# Predictions of a model fitted to DFT for possibly hypothetical materials (not calculations)

Within ML-r²SCAN+rVV10, Pd2GeO6 [C2/m] is found to have a formation energy of -0.91 eV/atom.
Mg on Cu's site in AgCuZnSnTe4 [I-4] (in the growth that favours it most) was studied in ML-r²SCAN+rVV10 with HSE06 band edges (remark: further charges may be stable), where its formation energy with Fermi level in mid gap equals 0.49 eV.
Within ML-r²SCAN+rVV10, orthorhombic In₆Ga₄Sb₅As₅ [Pna2₁] (absolute temperature 300 K) is found to have an isotopically pure lattice thermal conductivity of 8.6 W/(m K).
Within ML-HSE, monoclinic NaMnGeF₅ [C2/c] is found to have an estimated band gap of 4.92 eV.
Within ML-HSE06 + spin-orbit coupling, the Zn₀.₁₈₇₅Cd₀.₅₆₂₅Mg₀.₂₅Te/MgTe heterojunction on a (001) CdTe substrate (remark: this method failed a lab check) is found to have a hole barrier from the first layer into the second of 0.55 eV.
AlP(001) with a HfC overlayer was studied in ML-r²SCAN, where its interface energy equals 1.06 J/m².
Within ML-r²SCAN, the (310) surface of Ga4TeSe5 [I4/m] is found to have a surface energy of 0.12 J/m2.
Within ML-r²SCAN with HSE06 band edges, AlAs(001) with a ScGa₂ overlayer (remark: this method failed a lab check) is found to have an electron barrier of 0.59 eV.
Bi on In's site in ZnInPSe [R3m] was studied in ML-r²SCAN+rVV10 with HSE06 band edges (remark: further charges may be stable), where its transition level above valence band (0/-1) equals 1.83 eV.
A (0001) slab of trigonal ScMoC [P-3m1] was studied in ML-r²SCAN, where its adsorption energy of F by r2SCAN equals -3.19 eV.
A tellurium self-interstitial (Teᵢ) in orthorhombic TbInTe₃ [Cmc2₁] was studied in ML-HSE (remark: further charges may be stable; 4f levels left out), where its transition level above valence band (0/-1) equals 1.19 eV.
the a-Hf₀.₈Ta₀.₂O₂.₁/GaN interface was studied in ML-r²SCAN with hybrid band edges (remark: a learned potential made the glass; this method failed a lab check), where its electron barrier equals 1.71 eV.